Estimates, from a fitted model

For each compound: ML-estimated enthalpy of formation [eV/atom]; ML-estimated average volume per atom [Å³ per atom]; ML-estimated thermal conductivity k [W/(m K)]
Cs3Ga2Bi3Se6S3 | -0.9, 32.1, 0.406
Mg13Ru4 | -0.08, 18.58, 20.8
Rb(CuSe)2 | -0.62, 22.8, 4.31
NiPt4 | -0.03, 14.29, 57
Sr3Cd22 | -0.18, 23.4, 27.3
K2SnF4 | -2.7, 18.59, 1.10
Pd4As2Si7 | -0.33, 16.50, 10.8
Gd0.6Y0.4In1.92 | -0.59, 25.3, 15.3